Estimated by a model fitted to DFT

Formula  Functional  Remark  Ideal work of separation (W_sep) [J/m^2]
film of YSi (010) on Mg2Si (110)  estimated r²SCAN+rVV10  this method failed a lab check: work of separation  1.73
film of PdSi (011) on Co2Si (101)  estimated r²SCAN+rVV10  -  3.62